Estimates for ideal, clean interfaces

When a scandium aluminate (110)/manganese titanate (0001) junction is calculated with surrogate r2SCAN+rVV10, the interfacial work of separation is 2 J m-2.
When a HgIn(01-12)/beryllium oxide (11-20) junction is calculated with surrogate r2SCAN+rVV10 (remark: this method failed a lab check: work of separation), the interfacial work of separation is 0.4 J m-2.
We ran surrogate r2SCAN+rVV10 on a LuRh2(100)/barium selenide (100) junction (remark: this method failed a lab check: work of separation) and found that its interfacial work of separation is 1.2 J m-2.
When a TaRu(110)/Ba2ZrO4(110) junction is calculated with surrogate r2SCAN+rVV10 (remark: this method failed a lab check: work of separation), the interfacial work of separation is 1.9 J m-2.